Neural-network predictions (not first-principles results):

We ran ML-r²SCAN+U on Mn2CuF6 (C2/m) and found that its inverse volume compressibility is 73 GPa.
We ran ML-r²SCAN on Nb4GeAl2As (P-6m2) and found that its inverse volume compressibility is 154 GPa.
When Re3TaHf2 (P4332) is calculated with ML-r²SCAN, the inverse volume compressibility is 247 GPa.
When Pt3Zn2Nb4 (C2/m) is calculated with ML-r²SCAN, the inverse volume compressibility is 205 GPa.
When Bi2RuAu6 (P-62m) is calculated with ML-r²SCAN+rVV10, the inverse volume compressibility is 114 GPa.
We ran ML-r²SCAN on LaV2Mg (Cm) and found that its inverse volume compressibility is 46 GPa.
We ran ML-r²SCAN on Zr2InSi4Pd5Pt6 (R3m) and found that its inverse volume compressibility is 190 GPa.
When Pt6Ga9TaSc4Y2 (Pm) is calculated with ML-r²SCAN, the inverse volume compressibility is 129 GPa.
We ran ML-r²SCAN on GaF3 (Pnma) and found that its inverse volume compressibility is 35 GPa.
We ran ML-r²SCAN on ZnAuY (P-6m2) and found that its inverse volume compressibility is 83 GPa.
We ran ML-r²SCAN+U on Mg2FeUO6 (Fm-3m) and found that its inverse volume compressibility is 168 GPa.
We ran ML-r²SCAN on Mg2MnNiPt2Al2 (P-4m2) and found that its inverse volume compressibility is 132 GPa.
When ReZnBa2O6 (P21/c) is calculated with ML-r²SCAN, the inverse volume compressibility is 134 GPa.
We ran ML-r²SCAN+rVV10 on TaTi2 (P6/mmm) and found that its inverse volume compressibility is 138 GPa.
We ran ML-r²SCAN+rVV10 on BaAsS2F (P-1) and found that its inverse volume compressibility is 28 GPa.
When TiIr2Ag (P4/mmm) is calculated with ML-r²SCAN, the inverse volume compressibility is 233 GPa.
When Zr2H12F6N2O6P2U2 (P-1) is calculated with ML-r²SCAN+rVV10, the inverse volume compressibility is 44 GPa.
When Mo2GeB2 (P4/mbm) is calculated with ML-r²SCAN, the inverse volume compressibility is 265 GPa.
We ran ML-r²SCAN on Ba3AuAlSi2 (Imm2) and found that its inverse volume compressibility is 36 GPa.
We ran ML-r²SCAN on ScNi4Ga2Zn (Pm) and found that its inverse volume compressibility is 145 GPa.
When FeSbF5 (C2/c) is calculated with ML-r²SCAN+rVV10, the inverse volume compressibility is 38 GPa.
When TlCa28Ge7P29 (Ibca) is calculated with ML-r²SCAN+rVV10, the inverse volume compressibility is 55 GPa.
We ran ML-r²SCAN+rVV10 on Zr2Se3 (R-3m) and found that its inverse volume compressibility is 39 GPa.
When Bi4Y5Te (P-3) is calculated with ML-r²SCAN+rVV10, the inverse volume compressibility is 60 GPa.